These calculated values have been blurred a little, so none is exact

With approximate HSE06, we obtain for Ca on Al's site next to a vacancy of Al in α-Al2O3 (space group R-3c) (remark: Ca_Al–v_Al(+3) can rearrange into a lower defect; the host may rearrange around Ca_Al–v_Al(+3); Ca_Al–v_Al(+2) can rearrange into a lower defect; the host may rearrange around Ca_Al–v_Al(+2); Ca_Al–v_Al can rearrange into a lower defect) a transition level above valence band (+3/+2) of 0.03 eV.
With approximate HSE06, we obtain for the Zr_Y-V_O complex in C-type Y2O3 a E(-1/-2) − E_VBM of 5.46 eV.
Calculations on a nearest-neighbor pair of nitrogen at a carbon site and fluorine substituting for carbon in 4H-SiC with approximate HSE06 yield a transition level above valence band (0/-1) of 3.5 eV.
With approximate HSE06, we obtain for the 1NN complex of the Hf-on-Zr substitution with a single Si atom replacing Zr in monoclinic ZrO2 (space group P21/c) a transition level above valence band (0/-1) of 4.73 eV.